{"formula": "LiYSnO4", "sg": "P4122", "xc": "ML-r²SCAN+rVV10", "shear elastic modulus [GPa]": 48.9}
{"formula": "Na2LiTaNb2O6", "sg": "Cmcm", "xc": "ML-DFT (r2SCAN)", "average electron effective mass [m_0]": 1.55}